Approximate values: calculated results with some random noise added.

For the valence-band offset (MoSi₂N₄ minus GeH) for the 2D heterostructure GeH/MoSi₂N₄ (remark: this method failed a lab check: barrier for holes), the approximate r²SCAN+rVV10 with HSE06 band edges value is about -1.01 eV.
The value we adopt for the approximate DFT-HSE06 binding energy (positive means attraction) for neutral pair from neutral constituents of the magnesium–zirconium complex (Mg_Hf–Zr_Hf) in monoclinic HfO₂ (P2₁/c) is -0.25 eV.
In the approximate r²SCAN+rVV10 with HSE06 band edges description of the 2D heterostructure PtSeTe/MoSe₂, the conduction-band offset (PtSeTe minus MoSe₂) is about 0.20 eV.
Entry for a substitutional S impurity (As or P site) at the In₀.₅Ga₀.₅P/GaAs(001) interface (1.56×10¹⁴ per cm²): approximate DFT-r2SCAN E_rel (P site, In₀.₅Ga₀.₅P interior, main interface site = 0) = -0.02 eV.
In the case of Pnma LaAsTe(001) on Fm-3m CaS(100), the valence-band offset (LaAsTe minus CaS) from approximate r²SCAN+rVV10 with HSE06 band edges is 2.6 eV.
Our approximate r²SCAN (Ansatz, unrelaxed, k points: 2) estimate of the E_seg relative to the bulk for Ga for Si in the film (site 1, with 2 Ti and 4 Si as neighbours) at a contact of amorphous Ti0.50Si0.50 on Si, sample 6 is -0.73 eV.
In the approximate dielectric-dependent hybrid with spin–orbit coupling description of an AgNbₓSb₁₋ₓO₃ (x = 0.5)/SrSnO₃ heterostructure, coherently strained to (001)-oriented KTaO₃, the valence-band offset (AgNb₀.₅Sb₀.₅O₃ minus SrSnO₃) is about 1.3 eV.
